Ga(010) on ZrSiO4(100) (zircon structure) was studied in ML-r2SCAN+rVV10 (remark: this method failed a lab check), where its reversible work per unit area to separate the interface into two free surfaces equals 0.75 J/m^2.
Within ML-r2SCAN+rVV10, a CuAu(101) coating on SiC(101̄0) (4H type) (remark: this method failed a lab check) is found to have a reversible work per unit area to separate the interface into two free surfaces of 2.57 J/m^2.
Within ML-r2SCAN+rVV10, an Ir(111) coating on B-terminated CuAl2-type Ta₂B(001) (remark: this method failed a lab check) is found to have a reversible work per unit area to separate the interface into two free surfaces of 5.40 J/m^2.
Within ML-r2SCAN+rVV10, a CoAl(110) coating on MnP-type NiGe(210) (remark: this method failed a lab check) is found to have a reversible work per unit area to separate the interface into two free surfaces of 2.77 J/m^2.
Within ML-r2SCAN+rVV10, a Ca(111) coating on V-terminated cubic perovskite-type SrVO₃(001) (remark: this method failed a lab check) is found to have a reversible work per unit area to separate the interface into two free surfaces of 3.03 J/m^2.
Within ML-r2SCAN+rVV10, Sc(0001) on ZrO2(−111) (baddeleyite structure) (remark: this method failed a lab check) is found to have a reversible work per unit area to separate the interface into two free surfaces of 2.42 J/m^2.
a Cd(0001) coating on ZrO₂(001) (baddeleyite type) was studied in ML-r2SCAN+rVV10 (remark: this method failed a lab check), where its reversible work per unit area to separate the interface into two free surfaces equals 0.56 J/m^2.
Within ML-r2SCAN+rVV10, an Au(111) coating on rock salt-type BaO(001) (remark: this method failed a lab check) is found to have a reversible work per unit area to separate the interface into two free surfaces of 0.80 J/m^2.